These calculated values have been blurred a little, so none is exact.

The metastable transition level below conduction band (-2/-3) for the H(i)-C(Si) complex in beta-silicon nitride (P63/m), according to approximate HSE, is about 1.0 eV.
Result for the Sr(Zr)-Ca(Zr) complex in baddeleyite (zirconium oxide) (remark: the host may rearrange around Ca_Zr–Sr_Zr(-2)), approximate HSE level, metastable transition level below conduction band (-2/-3): 2.1 eV.
When the Sc(Zr)-C(O) complex in monoclinic zirconium oxide (P21/c) (remark: C_O–Sc_Zr(+3) has rearranged away from the named sites) is treated with approximate HSE, the metastable transition level below conduction band (+4/+3) is 3.40 eV.
This section concerns the H(i)-Vac(O) complex in θ-aluminium oxide (C2/m), whose metastable transition level below conduction band (0/-1) in approximate HSE is 1.37 eV.
Density functional theory with approximate HSE puts the metastable transition level below conduction band (+4/+3) for the N(O)-Mo(In) complex in bixbyite indium sesquioxide (Ia-3) (remark: the host may rearrange around Mo_In–N_O(+4)) at 2.2 eV.
Turning to the Vac(La)-Ca(La) complex in rhombohedral lanthanum aluminum oxide (R-3c) (remark: the host may rearrange around Ca_La–v_La(0)), the approximate HSE metastable transition level below conduction band (0/-1) amounts to 4.1 eV.
The predicted metastable transition level below conduction band (+1/0) for the Vac(Ga)-Si(Ga) complex in monoclinic IGZO (P2/m, an ordered alloy) (remark: the host may rearrange around Si_Ga–v_Ga(+1); Si_Ga–v_Ga can rearrange into a lower defect), using approximate HSE, is 1.1 eV.
The approximate HSE result for the metastable transition level below conduction band (-1/-2) of the Hf(Al)-C(O) complex in α-aluminium oxide is 0.36 eV.
Within the approximate HSE approximation, the metastable transition level below conduction band (0/-1) for the H(i)-Vac(Te) complex in cadmium telluride takes the value 0.30 eV.
If approximate HSE is used for the H(i)-Vac(Si) complex in zircon (ZrSiO4), the resulting metastable transition level below conduction band (-2/-3) is about 3.20 eV.
